At the ML model of a dielectric-dependent hybrid with spin–orbit coupling level, the β-(Al0.375Ga0.625)2O3/β-Al0.5In0.5GaO3 heterojunction, pseudomorphic on β-Ga2O3(−201) (remark: this method failed a lab check) shows a ΔEv (β-Al0.75Ga1.25O3 relative to β-Al0.5In0.5GaO3) of -0.51 eV. According to ML-HSE06, GeSO4 (space group Pnma) has an estimated band gap of 6.08 eV. According to ML-r2SCAN, VSi2 (11-1) (space group #12) has a work function φ of 4.62 eV. According to ML-r²SCAN+rVV10 with HSE06 band edges, cubic KBr(100) grown on trigonal BaZnO2(10-10) has a ΔEv (KBr relative to BaZnO2) of -1.07 eV. According to ML-r2SCAN, the (001) surface of Pd5Ag2Ga (space group I4/mmm) has a work function φ of 4.57 eV. At the ML-r2SCAN level, BaAl(BO3)F2 (space group #176) shows a r2SCAN high-frequency relative permittivity of 2.66. According to ML-r²SCAN+rVV10 with HSE06 band edges, the interface between Al(001) and TiO2-terminated cubic perovskite-type SrTiO3(001) has a Schottky barrier to the conduction band of 0.05 eV. According to an ML model of a dielectric-dependent hybrid with spin–orbit coupling, BiScO3/Sr0.5Pb0.5Hf0.5Ti0.5O3 on BaSn0.5Ge0.5O3(001) (remark: this method failed a lab check) has a ΔEc (Sr0.5Pb0.5Hf0.5Ti0.5O3 relative to BiScO3) of 0.00 eV.